Neural-network predictions for possibly hypothetical materials

With ML-r2SCAN+rVV10, we obtain for amorphous HfO2-MgO (molar ratio 65:35) (remark: a learned potential made the glass) a Young's modulus E of 145 GPa. Calculations on Au3PoO6 (space group C2/m) with ML-r2SCANh yield a predicted band gap E_g of 0.29 eV. Calculations on amorphous Se51Ge31As18 with ML-r2SCAN+rVV10 (remark: a learned potential made the glass) yield a formation energy per atom of -0.11 eV/atom. With ML-HSE06+SOC, we obtain for In0.5Al0.1875Ga0.3125P/GaP on GaAs(001) (remark: this method failed a lab check) an electron barrier from the first layer into the second layer of -0.25 eV. Calculations on AgLaSrTe2S (space group Pc) (at 300 K) with ML-DFT-r2SCAN yield a lattice thermal conductivity without isotope scattering of 0.97 W/(m K). With ML-DFT-r2SCAN, we obtain for Ag6Ga2Zn3Sb (space group P4/nmm) a bulk modulus B of 87 GPa. Calculations on a (001)-oriented Mo3Bi2Rb2SO16 surface (space group P2) with ML-r2SCAN+rVV10 yield an E_surf of 0.35 J/m2. Calculations on the interface between nickel monoaluminide (110) and Zr-terminated zirconium tin carbide (0001) with ML-r2SCAN+rVV10 (remark: this method failed a lab check) yield a work of separation of 3.85 J/m2. With an ML model of the study of a defect (r2SCAN, against HSE06's band edges), we obtain for interstitial S in ZrGeO4 (space group I41/amd) (remark: further charges may be stable) a defect formation energy (DFE) with E_F at the center of the band gap, under defect-favoring growth conditions of 5.05 eV. With ML-PBEsol+SOC, we obtain for Zr2Pa (space group P6/mmm) an electron-phonon resistivity at 300 K of 40.4 μΩ cm. Calculations on CoLaSi2 (space group P-6m2) with ML-DFT-r2SCAN yield a bulk modulus B of 115 GPa. Calculations on the rhombohedral double perovskite Ba2BiSbO6(11-20)/hexagonal molybdenum ditelluride (0001) interface with ML-r2SCAN+rVV10 (remark: this method failed a lab check) yield a work of separation of 0.31 J/m2. With ML-r2SCAN+rVV10, we obtain for NaTaCl6 (space group P21/c) a m_h* of 6.2 m₀. With ML-r2SCAN+rVV10, we obtain for amorphous Ir71Al18Ti11 oxide (remark: a learned potential made the glass) a density of 7.38 g/cc. Calculations on amorphous Bi2O3-ZrO2-HfO2 (molar ratio 60:32:8) with ML-r2SCAN+rVV10 (remark: a learned potential made the glass) yield a density of 7.89 g/cc. With ML-r2SCAN+rVV10, we obtain for Y4CaTe2S (space group Imma) an enthalpy of formation of -1.45 eV/atom. Calculations on AlGa2Y2 (space group C2/m) with ML-DFT-r2SCAN yield an enthalpy of formation of -0.69 eV/atom. Calculations on a (20-1)-oriented Pt2Ni8Ge surface (space group C2/m) with ML-DFT-r2SCAN yield a workfunction of 4.73 eV. Calculations on Zr2TaMn3 (space group R-3m) with ML-DFT-r2SCAN yield a modulus of rigidity (G) of 70 GPa. Calculations on an In_Ga center in Ga3Fe (space group P42/mnm) (in the growth that favours it most) with ML-r2SCAN with HSE06 band edges (remark: further charges may be stable) yield a formation energy (E_F = E_g/2) of 0.31 eV. With ML-DFT-r2SCAN, we obtain for a (112)-oriented In3Sr4Si surface (space group Pmm2) an E_surf of 0.62 J/m2. With ML-r2SCAN with HSE06 band edges, we obtain for N on O's site in RbH2PO3 (space group P21/c) (remark: further charges may be stable) a (0/−) charge transition level above the VBM of 3.26 eV. With ML-r2SCAN+rVV10, we obtain for KLiSe (space group P4/nmm) (temperature: 300) a directionally averaged lattice thermal conductivity κ_l at room temperature for a monoisotopic composition (Peierls–Boltzmann equation, r2SCAN) of 3.5 W/(m K). With ML-r2SCAN+U and HSE06, we obtain for V3ZnO8 (space group Iba2) an ion-clamped dielectric constant of 4.43.